# Neural-network predictions for real and hypothetical materials

compound  symmetry  case  method  defect formation energy [eV]
YCo2Ge2  I4/mmm  neutral Ge vacancy, Ge-rich  ML-r2SCAN  3.08
Os7Ir2KO19  Immm  neutral Os vacancy, Os-rich limit  ML-r2SCAN  2.20
WCu2Te4  P-42c  neutral Cu vacancy, Cu-rich limit  ML-r2SCAN+rVV10  1.09
RhGa2  Fm-3m  neutral Rh vacancy, Rh-rich  ML-r2SCAN  1.70
Ni5Pt  P6/mmm  neutral Pt vacancy, Pt-rich limit  ML-r2SCAN  1.91
Nb5As4Si4  I4/m  neutral Si vacancy, Si-rich limit  ML-r2SCAN  1.74
Sn2CrTl3Se6  C2/m  neutral Se vacancy, Se-rich limit  ML-r2SCAN+rVV10  1.46
RaSi4O9  P321  neutral Si vacancy, Si-rich  ML-r2SCAN  12.99